ML estimates for possibly hypothetical materials (not first-principles results)

With ML-r2SCAN+rVV10, we obtain for triclinic C2HO2Br3 (P-1, No. 2) an elastic stiffness constant C11 of 21 GPa.
With ML-r2SCAN+rVV10, we obtain for monoclinic Th3Ce2Ca10S30 (C2, No. 5) an elastic stiffness constant C11 of 94 GPa.
Calculations on tetragonal AuZnSc2 (P4/mmm, No. 123) with ML-r²SCAN yield an elastic stiffness constant C11 of 138 GPa.
Calculations on orthorhombic RuW3Ti4 (Pmmm, No. 47) with ML-r²SCAN yield an elastic stiffness constant C11 of 300 GPa.
Calculations on tetragonal GaIr4Sr2As3 (P-4m2, No. 115) with ML-r²SCAN yield an elastic stiffness constant C11 of 203 GPa.
With ML-r²SCAN, we obtain for triclinic BiGaLa6Te8 (P1, No. 1) an elastic stiffness constant C11 of 75 GPa.
With ML-r²SCAN, we obtain for monoclinic TlSb4S8 (C2/m, No. 12) an elastic stiffness constant C11 of 37 GPa.
Calculations on HfTi4Ir (C2/m) with ML-r²SCAN yield an elastic stiffness constant C11 of 237 GPa.
Calculations on tetragonal Ga4CuPd3 (P4/mmm, No. 123) with ML-r²SCAN yield an elastic stiffness constant C11 of 174 GPa.
With ML-r²SCAN, we obtain for triclinic Cu5VTi4Sc2 (P-1, No. 2) an elastic stiffness constant C11 of 178 GPa.
Calculations on tetragonal HgTl4Br6 (P4/mnc, No. 128) with ML-r2SCAN+rVV10 yield an elastic stiffness constant C11 of 37 GPa.
Calculations on rhombohedral CuCoSc8H6 (R3, No. 146) with ML-r²SCAN yield an elastic stiffness constant C11 of 131 GPa.
Calculations on orthorhombic ordered Ga0.2Al0.8Sb (Imm2, No. 44) with ML-r2SCAN+rVV10 yield an elastic stiffness constant C11 of 105 GPa.
With ML-r²SCAN, we obtain for monoclinic V4Na2O11 (C2/m, No. 12) an elastic stiffness constant C11 of 111 GPa.
With ML-r2SCAN+rVV10, we obtain for monoclinic HfCe4Rb4GeS12 (C2/c, No. 15) an elastic stiffness constant C11 of 64 GPa.
Calculations on triclinic InSrAs2 (P1, No. 1) with ML-r2SCAN+rVV10 yield an elastic stiffness constant C11 of 80 GPa.
With ML-r²SCAN, we obtain for orthorhombic SnCoFeGa2 (Fddd, No. 70) an elastic stiffness constant C11 of 197 GPa.
With ML-r²SCAN, we obtain for monoclinic Li3SbO4 (lithium orthoantimonate) (P2/c, No. 13) an elastic stiffness constant C11 of 189 GPa.
Calculations on orthorhombic CuZnSi (Pnma, No. 62) with ML-r²SCAN yield an elastic stiffness constant C11 of 171 GPa.
Calculations on tetragonal ordered GaIr2P0.5As1.5 (P-4m2, No. 115) with ML-r²SCAN yield an elastic stiffness constant C11 of 247 GPa.
Calculations on trigonal Fe12Zn8Al2Nb10C5 (P-31m, No. 162) with ML-r²SCAN yield an elastic stiffness constant C11 of 305 GPa.
With ML-r²SCAN, we obtain for Ti3Al2 (P42/mnm) an elastic stiffness constant C11 of 207 GPa.
With ML-r²SCAN, we obtain for triclinic ordered Al0.25Ga0.75BiO3 (P1, No. 1) an elastic stiffness constant C11 of 220 GPa.
Calculations on YCu3Zn4 (P4/mmm) with ML-r²SCAN yield an elastic stiffness constant C11 of 113 GPa.